formula  space group  system  method  remark  result
Ta2CdAg8GeTe7Se5  C2/c  vacancy on the Ag sublattice (V(Ag)), Δμ at the growth limit of lowest defect ΔHf  ML-r²SCAN+rVV10 with HSE06 band edges  further charges may be stable  formation energy with Fermi level at valence band top (charge 0) 0.8 eV
film of cubic GaN(100) on rhombohedral Ga2O3(10-11)  -  -  ML-r²SCAN+rVV10  -  interface dipole 0.6 eV